Machine-learning estimates, not calculations

Mo5Si3(100)/HoTe(100) / ML-predicted r2SCAN+rVV10 / W_sep: 2.22 J/m2
Ca3SiO(110)/MgPSe3(0001) / ML-predicted r2SCAN+rVV10 / W_sep: 1.07 J/m2
HfB2(10-11)/NdS(100) / ML-predicted r2SCAN+rVV10 / W_sep: 1.68 J/m2
V2AlC(0001)/hexagonal Co(0001) / ML-predicted r2SCAN+rVV10 / W_sep: 5.3 J/m2
P3121 BiPO4(10-10) on I41/amd TbVO4(100) / ML-predicted r2SCAN+rVV10 / W_sep: 0.98 J/m2
W2C(010)/CsGeI3(11-20) / ML-predicted r2SCAN+rVV10 (remark: this method failed a lab check: work of separation) / W_sep: 1.65 J/m2
Pm-3m ScRh3(110) on C2/c Cu6Sn5(001) / ML-predicted r2SCAN+rVV10 / W_sep: 3.45 J/m2
TiRu(110)/V3Sb(110) / ML-predicted r2SCAN+rVV10 / W_sep: 4.66 J/m2
SrPd5(0001)/Dy(0001) / ML-predicted r2SCAN+rVV10 / W_sep: 4.17 J/m2
Immm Na2PtO2(001) on F-43m GaP(110) / ML-predicted r2SCAN+rVV10 / W_sep: 0.47 J/m2
CuTe(001)/SnO2(101) / ML-predicted r2SCAN+rVV10 (remark: this method failed a lab check: work of separation) / W_sep: 0.38 J/m2
NiTe2(0001)/SrGa2Te4(110) / ML-predicted r2SCAN+rVV10 (remark: this method failed a lab check: work of separation) / W_sep: 0.36 J/m2
SbI3(01-12)/AgYTe2(101) / ML-predicted r2SCAN+rVV10 / W_sep: 0.75 J/m2
P63/mmc Nd(0001) on P-3m1 PtTe2(0001) / ML-predicted r2SCAN+rVV10 / W_sep: 1.83 J/m2
Cu3Au(111)/BaTe3(100) / ML-predicted r2SCAN+rVV10 (remark: this method failed a lab check: work of separation) / W_sep: 1.31 J/m2
NbAs2(20-1)/Cs2P3(001) / ML-predicted r2SCAN+rVV10 (remark: this method failed a lab check: work of separation) / W_sep: 0.46 J/m2
C2/m Ni3Sn4(001) on R-3m Cs2O(0001) / ML-predicted r2SCAN+rVV10 (remark: this method failed a lab check: work of separation) / W_sep: 0.49 J/m2
LaTe(100)/Co2Si(100) / ML-predicted r2SCAN+rVV10 / W_sep: 2.61 J/m2
Mg(10-11)/InS(010) / ML-predicted r2SCAN+rVV10 (remark: this method failed a lab check: work of separation) / W_sep: 1.73 J/m2
Al3Sc(111) on N-ended TaN(0001) (tungsten carbide structure) / ML-predicted r2SCAN+rVV10 (remark: this method has passed no lab check, and failed one on pairs that react) / W_sep: 4.92 J/m2
Ta3B2(100)/Th(100) / ML-predicted r2SCAN+rVV10 / W_sep: 3.24 J/m2
Ta4AlC3(0001)/Cu3Au(100) / ML-predicted r2SCAN+rVV10 / W_sep: 4.49 J/m2
Bi(0001) on LiNbO3(11−20) (lithium niobate structure) / ML-predicted r2SCAN+rVV10 (remark: this method failed a lab check: a work of adhesion's change between two substrates) / W_sep: 0.29 J/m2
Pm-3m LaPb3(111) on Fm-3m Rb2PtCl6(111) / ML-predicted r2SCAN+rVV10 (remark: this method failed a lab check: work of separation) / W_sep: 0.74 J/m2
La2GeI2(0001)/CeO2(111) / ML-predicted r2SCAN+rVV10 / W_sep: 0.25 J/m2
SrHg(111)/NiS(10-11) / ML-predicted r2SCAN+rVV10 / W_sep: 2.47 J/m2
Tm(0001)/Nb4AlC3(0001) / ML-predicted r2SCAN+rVV10 / W_sep: 3.48 J/m2
TaP(001)/Pd7Se4(110) / ML-predicted r2SCAN+rVV10 / W_sep: 4.13 J/m2
La(001)/Hf-ended HfB2(0001) / ML-predicted r2SCAN+rVV10 (remark: this method has passed no lab check, and failed one on pairs that react) / W_sep: 2.6 J/m2
Rh2P(100)/Al(110) / ML-predicted r2SCAN+rVV10 / W_sep: 5.24 J/m2
TaSb2(10-1)/ThTe(111) / ML-predicted r2SCAN+rVV10 / W_sep: 2.33 J/m2
Pb(111)/diamond-structured C(110) / ML-predicted r2SCAN+rVV10 (remark: this method failed its lab check) / W_sep: 2.14 J/m2